Estimated by a model fitted to DFT

formula  symmetry  system  theory  result
baddeleyite (ZrO2)  -  Sn_Zr-Zr_i complex  ML-HSE06  binding energy evaluated at mid-gap 0.42 eV
polar orthorhombic HfO2  -  nearest-neighbour pair of a single Lu atom replacing Hf and one F atom in an interstitial position  ML-predicted HSE06  binding energy (positive if they attract) (between neutral defects) 0.84 eV
4H-SiC  -  complex of one Fe atom in an interstitial position and a single B atom replacing C at nearest-neighbour separation  ML-HSE06  neutral complex dissociation energy 2.6 eV
hexagonal La2O3  P-3m1  Al_La-Mo_La complex  estimated HSE06  defect-pair binding energy for Al_La(0) + Mo_La(-2) → Al_La–Mo_La(-2) 0.28 eV
wurtzite GaN  -  complex of Ca replacing a Ga atom and Ge on the Ga site  surrogate HSE06  binding energy of the +1 complex 0.25 eV
β-Ga2O3  -  germanium substituting for gallium next to strontium at a gallium site  ML-predicted HSE06  binding energy, neutral complex from neutral partners 3.79 eV
Hf0.5Zr0.5O2 in hafnia's polar orthorhombic form, with Hf and Zr in alternate (001) planes  -  Cd on Zr's site next to Mn on Zr's site  ML-HSE06  charge-conserving binding energy for Cd_Zr(-2) + Mn_Zr(0) → Cd_Zr–Mn_Zr(-2) 0.19 eV
zinc-blende ZnTe  -  Ga atom occupying a Zn site paired with substitutional Mg on the Zn sublattice  surrogate HSE06  energy released by the reaction Ga_Zn(+1) + Mg_Zn(0) → Ga_Zn–Mg_Zn(+1) 0.09 eV
antiferrodistortive SrTiO3  -  complex of the Al_Sr substitutional defect and substitutional Si on the Ti site at nearest-neighbour separation  ML-estimated HSE06  binding energy for all-neutral constituents -0.04 eV
germanium  -  Sb_Ge substitutional defect adjacent to B at a site normally held by Ge  estimated HSE06  energy lowering upon pairing, B_Ge(-1) + Sb_Ge(+1) → B_Ge–Sb_Ge(0) 0.34 eV
zinc-blende GaSb  -  K at an interstitial site and the O_i defect on neighbouring sites  ML-predicted HSE06  neutral-state association energy 0.25 eV
c-BN  -  complex of F substituting for N and a missing N atom  surrogate HSE06  binding energy (positive if they attract) (F_N(+1) + v_N(+1) → F_N–v_N(+2)) 0.05 eV
bixbyite In2O3  -  N_O-K_i complex  surrogate HSE06  neutral complex dissociation energy 1.18 eV
orthorhombic Si2N2O  -  Mn at an interstitial site in the first coordination shell of the Cu_i defect  ML-predicted HSE06  neutral complex dissociation energy 1.53 eV
quartz (SiO2)  P3221  first-neighbour pair formed by the Zn_Si substitutional defect and one Hf atom in place of a host Si atom  ML-estimated HSE06  energy lowering upon pairing, Hf_Si(0) + Zn_Si(+1) → Hf_Si–Zn_Si(+1) 0.6 eV
crystalline InGaZnO4, with Ga and Zn ordered in rows  -  Ga in place of one O atom paired with Zr in place of one In atom  estimated HSE06  charge-conserving binding energy for Ga_O(+5) + Zr_In(+1) → Ga_O–Zr_In(+6) -1.17 eV